Approximate values from a learned model for known or invented materials (not first-principles results):

When Hf4NbC4N (space group C2/m) is calculated with ML-r²SCAN, the compression modulus is 267 GPa.
When TlAl3 (space group P-4m2) is calculated with ML-r²SCAN, the compression modulus is 59 GPa.